## In3La4Sn6Y2 (space group Cmmm)
ML-r2SCAN results
plasma frequency ωp: 3.1 eV

## B4LaY (space group Immm)
ML-r2SCAN results
plasma frequency ωp: 4.3 eV

## Ca2Pd3CrAs4 (space group P-4m2)
ML-r2SCAN results
plasma frequency ωp: 3.4 eV

## Ir2InAl2 (space group I4/mmm)
ML-r2SCAN results
plasma frequency ωp: 5.5 eV

## Bi8NiPt3 (space group R-3)
ML-r2SCAN+rVV10 results
plasma frequency ωp: 3.3 eV

## Ga5Si2V5 (space group C2/m)
ML-r2SCAN results
plasma frequency ωp: 1.9 eV

## AuCoLa7Y8 (space group C2/m)
ML-r2SCAN, from the Fermi surface results
mean plasma frequency: 1.9 eV

## Pt2Ti (space group Immm)
ML-r2SCAN results
plasma frequency ωp: 4.8 eV

## Ge2LaPt2 (space group P21/m)
ML-r2SCAN results
plasma frequency ωp: 4.3 eV

## BaSr2 (space group Cmcm)
ML-r2SCAN results
plasma frequency ωp: 1.7 eV

## MgPdRuZn (space group Pmmm)
ML-r2SCAN results
plasma frequency ωp: 5.0 eV

## Cu2MnGe (space group P4/mmm)
ML-r2SCAN results
plasma frequency ωp: 4.6 eV

## GdNi2Zn3 (space group P6/mmm)
ML-r2SCAN results
plasma frequency ωp: 4.7 eV

## InPd2Pt (space group Pmmn)
ML-r2SCAN results
plasma frequency ωp: 5.2 eV

## La2Ni2V3 (space group Cmcm)
ML-r2SCAN results
plasma frequency ωp: 2.0 eV

## Ho3N4Zr (space group Cmmm)
ML-r2SCAN results
r2SCAN plasma frequency: 4.9 eV

## InZnZr4 (space group C2/m)
ML-r2SCAN results
plasma frequency ωp: 3.2 eV

## CGaHf3N (space group P-3m1)
ML-r2SCAN results
plasma frequency ωp: 3.2 eV

## AsPd2Pt2Sb (space group Cmc21)
ML-r2SCAN results
plasma frequency ωp: 3.4 eV

## Au2Ni6Pd9Sc3Si (space group F-43m)
ML-r2SCAN results
plasma frequency ωp: 2.9 eV

## Co2IrPd (space group I-4m2)
ML-r2SCAN results
plasma frequency ωp: 5.0 eV

## Al4Ca2Cu3Rh (space group P-43m)
ML-r2SCAN results
plasma frequency ωp: 5.0 eV

## AuCu2Zr5 (space group I4/mcm)
ML-r2SCAN results
plasma frequency ωp: 2.2 eV

## Al7Ni2Sc3 (space group R-3m)
ML-r2SCAN results
plasma frequency ωp: 3.9 eV